Formula & Symmetry & Theory & Clamped-ion dielectric permittivity ε(∞) \\
\hline
SiGeWO$_{6}$ & P2$_{1}$/m & ML-r2SCANh & 4.04 \\
BrCl$_{2}$CsF$_{2}$K & P2$_{1}$/c & ML-r2SCAN and r2SCAN+rVV10 & 2.76 \\
Ag(AsF$_{6}$)$_{2}$ & P$\bar{1}$ & ML-r2SCAN+rVV10 and HSE06 & 2.29 \\
Li$_{2}$ThWN$_{4}$ & Pc & ML-r²SCAN & 5.81 \\